Estimated by a model fitted to DFT

When a H_i interstitial beside a vacant Si site in sinoite (Si2N2O) is calculated with ML-HSE06, the Fermi-level-dependent binding energy at the conduction band's bottom is -0.36 eV.